Machine-learning estimates, not calculations

Calculations on trigonal ZrTe2 (0001) grown on orthorhombic Ag2BaSnS4 (100) with ML-predicted r²SCAN+rVV10 (remark: this method failed a lab check: work of separation) yield an ideal work of separation of 0.25 J/m².
With ML-predicted r²SCAN+rVV10, we obtain for orthorhombic Ti3B4 (001) grown on orthorhombic PtGe (001) an ideal work of separation of 3.53 J/m².
With ML-predicted r²SCAN+rVV10, we obtain for I4/mmm ZrH2(101) on P63/mmc Hf(10-10) an ideal work of separation of 2.72 J/m².
With ML-predicted r²SCAN+rVV10, we obtain for orthorhombic LaRh (010) grown on L12 Ni3Si (110) an ideal work of separation of 2.98 J/m².